Surrogate-model predictions for real and hypothetical materials

ML-r²SCAN+rVV10 predicts that Ir2 Pt1 (No. 164) has a plasma frequency of 8.5 eV.

ML-r2SCAN meta-GGA gives Ti8C3Sb2N3 (P-3m1) a plasma frequency of 3.6 eV.

ML-r2SCAN meta-GGA predicts that Mg1 Pt1 Sn2 (No. 164) has a plasma frequency of 5.8 eV.

ML-r2SCAN meta-GGA predicts that Ga1 N1 Ti2 (No. 15) has a plasma frequency of 3.2 eV.

ML-r2SCAN meta-GGA predicts that Al2 Rh1 V1 (No. 123) has a plasma frequency of 3.3 eV.

ML-r2SCAN meta-GGA predicts that Cr1 Mn1 Ni2 (No. 119) has a plasma frequency of 3.4 eV.

ML-r2SCAN meta-GGA predicts that Au1 In2 Y2 (No. 38) has a plasma frequency of 3.5 eV.

ML-r2SCAN meta-GGA predicts that Cr1 Si6 Ti2 (No. 21) has a plasma frequency of 3.1 eV.

ML-r²SCAN, from the Fermi surface predicts that Au1 Ga2 Zr1 (No. 182) has a mean plasma frequency of 3.9 eV.

ML-r2SCAN meta-GGA predicts that Ag2 F6 Fe1 (No. 12) has a plasma frequency of 1.1 eV.

ML-r2SCAN meta-GGA predicts that Pt1 Si3 Zr1 (No. 107) has a plasma frequency of 4.2 eV.

ML-r²SCAN, from the Fermi surface predicts that BaSrAu2 (P4/mmm) has a mean plasma frequency of 5.0 eV.

ML-r²SCAN+rVV10 predicts that S1 Se2 Te15 Zr12 (No. 12) has a plasma frequency of 1.9 eV.

ML-r2SCAN meta-GGA predicts that Ge1 Rh1 Y1 (No. 62) has a plasma frequency of 3.0 eV.

ML-r²SCAN+rVV10 predicts that ZrCl (P-3m1) has a plasma frequency of 1.4 eV.

ML-r2SCAN meta-GGA predicts that Ga2 Hf6 Mn1 (No. 189) has a plasma frequency of 2.8 eV.

ML-r2SCAN meta-GGA gives Ag1 Al1 Li2 (No. 166) a plasma frequency of 7.0 eV.

ML-r²SCAN+rVV10 predicts that Nb1 Y2 (No. 186) has a plasma frequency of 2.3 eV.

ML-r2SCAN meta-GGA predicts that Ti8OF3 (C2/m) has a plasma frequency of 2.5 eV.

ML-r2SCAN meta-GGA predicts that Mn2TaNb2B6 (Cmmm) has a plasma frequency of 3.3 eV.

ML-r²SCAN+rVV10, from the Fermi surface gives As2 Ba1 Ni2 (No. 139) a mean plasma frequency of 4.6 eV.

ML-r2SCAN meta-GGA gives Pd1 Ti1 Zr2 (No. 123) a plasma frequency of 3.2 eV.

ML-r2SCAN meta-GGA gives Er4 Ti15 Y1 (No. 166) a plasma frequency of 1.8 eV.

ML-r2SCAN meta-GGA gives MnGa7Ni8Pt (P4bm) a plasma frequency of 5.1 eV.

ML-r2SCAN meta-GGA predicts that half-Heusler LiAuSb has a plasma energy in r2SCAN of 6.3 eV.

ML-r2SCAN meta-GGA predicts that Ca2Ni5Al4 (Fmmm) has a plasma frequency of 3.5 eV.

ML-r2SCAN meta-GGA gives Co1 Ni2 S4 (No. 74) a plasma frequency of 2.8 eV.

ML-r²SCAN+rVV10 gives Ir1 Ni1 Sr1 Zr1 (No. 160) a plasma frequency of 3.7 eV.

ML-r2SCAN meta-GGA gives Au6 Ba2 Sn1 (No. 123) a plasma frequency of 4.2 eV.

ML-r2SCAN meta-GGA gives Sc3Rh2PtGa3 (P-62m) a plasma frequency of 3.8 eV.

ML-r2SCAN meta-GGA gives ScNbP (P4/nmm) a plasma frequency of 3.8 eV.

ML-r2SCAN meta-GGA predicts that Ba2 Bi1 O6 Zr1 (No. 155) has a plasma frequency of 2.1 eV.